{"compound": "MnZnTe2O6", "space_group": "C2/c", "method": "ML-r2SCAN+rVV10", "average electron effective mass [m0]": 1.61}
{"compound": "silver zinc fluoride Ag6ZnF8", "space_group": "R-3", "method": "ML-r2SCAN meta-GGA", "average electron effective mass [m0]": 0.46}
{"compound": "Li2B4O7", "space_group": "P-1", "method": "ML-r2SCAN meta-GGA", "average electron effective mass [m0]": 0.68}
{"compound": "C6H18B3Cl6N3Si3", "space_group": "R3c", "method": "ML-r2SCAN+rVV10", "average electron effective mass [m0]": 1.41}
{"compound": "sodium thulium uranium selenide Na2Tm2USe6", "space_group": "I-4m2", "method": "ML-r2SCAN meta-GGA", "average electron effective mass [m0]": 7.5}
{"compound": "Ca3C3Cl2", "space_group": "Cmcm", "method": "ML-r2SCAN meta-GGA", "average electron effective mass [m0]": 0.67}
{"compound": "potassium calcium lead oxide K2CaPb2O4", "space_group": "R-3m", "method": "ML-r2SCAN+rVV10", "average electron effective mass [m0]": 0.66}
{"compound": "Ga5P3Te2S", "space_group": "Pmm2", "method": "ML-r2SCAN+rVV10", "average electron effective mass [m0]": 0.255}
{"compound": "protactinium hafnium cobalt oxide PaHfCoO6", "space_group": "P-31c", "method": "ML-r2SCAN+U", "average electron effective mass [m0]": 9.0}
{"compound": "SrMo(BO3)2", "space_group": "R-3", "method": "ML-r2SCAN+U", "average electron effective mass [m0]": 3.4}
{"compound": "cesium potassium aluminum chloride CsKAl2Cl8", "space_group": "R-3", "method": "ML-r2SCAN+rVV10", "average electron effective mass [m0]": 0.46}
{"compound": "CaSb2H2F14", "space_group": "P21/c", "method": "ML-r2SCAN meta-GGA", "average electron effective mass [m0]": 0.97}
{"compound": "terbium aluminum titanium oxide TbAlTiO5", "space_group": "Pbam", "method": "ML-r2SCAN meta-GGA", "average electron effective mass [m0]": 2.21}
{"compound": "Sb2Te2S", "space_group": "P-1", "method": "ML-r2SCAN+rVV10", "average electron effective mass [m0]": 0.253}
{"compound": "C7H8Br2Pd", "space_group": "Pnma", "method": "ML-r2SCAN+rVV10", "average electron effective mass [m0]": 3.3}
{"compound": "calcium cobalt iron oxide Ca6Co3FeO12", "space_group": "C2", "method": "ML-r2SCAN+U", "average electron effective mass [m0]": 16.8}
{"compound": "O16F8N6", "space_group": "P2_1/c", "method": "ML-r2SCAN+rVV10", "average electron effective mass [m0]": 18.8}
{"compound": "potassium zinc indium selenide KZnInSe3", "space_group": "Cmcm", "method": "ML-r2SCAN meta-GGA", "average electron effective mass [m0]": 0.210}
{"compound": "La2O5Te", "space_group": "P2_1", "system": "carriers: electrons", "method": "ML-HSE06 with spin-orbit coupling where it matters, over all directions", "average electron effective mass [m0]": 1.77}
{"compound": "silver barium zinc fluoride AgBaZnF6", "space_group": "P1", "method": "ML-r2SCAN meta-GGA", "average electron effective mass [m0]": 14.8}
{"compound": "Li5URuF12", "space_group": "P63mc", "method": "ML-r2SCAN+U", "average electron effective mass [m0]": 25.4}
{"compound": "Li2Ag3Te3AuS9", "space_group": "P3_221", "method": "ML-r2SCAN meta-GGA", "average electron effective mass [m0]": 0.78}
{"compound": "Ca2YBe2In9Se19", "space_group": "Cm", "method": "ML-HSE06 with spin-orbit coupling where it matters, over all directions", "average electron effective mass [m0]": 0.206}
{"compound": "cesium nickel oxide CsNiO", "space_group": "Pma2", "method": "ML-r2SCAN+rVV10", "average electron effective mass [m0]": 3.5}